Machine-learning estimates, not calculations

ML-r2SCAN meta-GGA run on aluminum oxide [C2/m, No. 12], diffusion of interstitial Cr, θ-phase, charge state +2 finished: migration barrier = 0.83 eV
ML-r2SCAN meta-GGA run on tungsten disulfide [P63/mmc, No. 194], diffusion of interstitial Hf, bulk 2H, charge state 0 finished: migration barrier = 1.51 eV
ML-estimated HSE06 hybrid DFT run on zirconium dioxide [P42/nmc, No. 137], diffusion of interstitial Ru, tetragonal, charge state +2 finished: migration barrier = 2.94 eV
ML-r2SCAN meta-GGA run on hafnia [P21/c, No. 14], diffusion of interstitial In, monoclinic, charge state +1 finished: migration barrier = 2.2 eV
surrogate r2SCAN meta-GGA run on indium phosphide [F-43m, No. 216], diffusion of interstitial Pt, zinc-blende, charge state 0 finished: migration barrier = 0.73 eV
ML-predicted r2SCAN meta-GGA run on titanium dioxide [P42/mnm, No. 136], diffusion of interstitial F, rutile, charge state +1 finished: migration barrier = 1.51 eV
ML-estimated r2SCAN meta-GGA run on gallium antimonide [F-43m, No. 216], diffusion of interstitial P, zinc-blende, charge state -1 finished: migration barrier = 0.76 eV
estimated r2SCAN meta-GGA run on AlN [P63mc], Se migration by the vacancy mechanism, wurtzite, on N's site, paired with a vacancy of N, charge 0 finished: migration barrier = 5.15 eV
ML-estimated r2SCAN meta-GGA run on CdTe [F-43m], O migration by the vacancy mechanism, zinc-blende, on Te's site, paired with a vacancy of Te, charge +2 finished: migration barrier = 1.25 eV
estimated r2SCAN meta-GGA run on carbon [Fd-3m, No. 227], diffusion of interstitial Al, diamond-cubic, charge state 0 finished: migration barrier = 2.06 eV
surrogate r2SCAN meta-GGA run on gallium(III) oxide [C2/m, No. 12], diffusion of interstitial Mn, β-phase, charge state 0 finished: migration barrier = 0.11 eV
surrogate r2SCAN meta-GGA run on beryllium oxide [P63mc, No. 186], diffusion of interstitial Ga, wurtzite, charge state +3 finished: migration barrier = 1.67 eV
ML-r2SCAN meta-GGA run on nickel disilicide [Fm-3m, No. 225], migration of the Sc_Si–V_Si pair, fluorite-type finished: migration barrier = 1.9 eV
ML-predicted HSE06 hybrid DFT run on InGaAs2 [P-4m2, No. 115], diffusion of interstitial Cr, ordered zinc-blende, charge state 0 finished: migration barrier = 0.37 eV
ML-estimated r2SCAN meta-GGA run on gallium arsenide [F-43m, No. 216], migration of the S_As–V_As pair, zinc-blende, charge state 0 finished: migration barrier = 2.56 eV
ML-r2SCAN meta-GGA run on scandia [Ia-3, No. 206], diffusion of interstitial Co, bixbyite, charge state +2 finished: migration barrier = 1.3 eV
surrogate HSE06 hybrid DFT run on zinc sulphide [F-43m, No. 216], diffusion of interstitial Al, zinc-blende, charge state +3 finished: migration barrier = 1.61 eV
ML-r2SCAN meta-GGA run on LAO [R-3c, No. 167], diffusion of interstitial S, rhombohedral, charge state 0 finished: migration barrier = 1.21 eV
ML-r2SCAN meta-GGA run on BAs [F-43m], Ca migration by the vacancy mechanism, zinc-blende, on B's site, paired with a vacancy of B, charge -4 finished: migration barrier = 3.84 eV
ML-estimated r2SCAN meta-GGA run on zinc telluride [F-43m, No. 216], migration of the F_Te–V_Te pair, zinc-blende, charge state -1 finished: migration barrier = 2.07 eV
ML-predicted HSE06 hybrid DFT run on Si3N4 [P63/m], C migration by the interstitial mechanism, β-phase, charge 0 finished: migration barrier = 1.27 eV
ML-predicted r2SCAN meta-GGA run on silicon carbide [F-43m, No. 216], diffusion of interstitial Ta, 3C, charge state +5 finished: migration barrier = 3.26 eV
ML-predicted HSE06 hybrid DFT run on germania [P3121, No. 152], diffusion of interstitial Mo, α-quartz, charge state 0 finished: migration barrier = 1.46 eV
ML-predicted HSE06 hybrid DFT run on magnesium oxide [Fm-3m, No. 225], diffusion of interstitial Ge, rock-salt, charge state +4 finished: migration barrier = 2.39 eV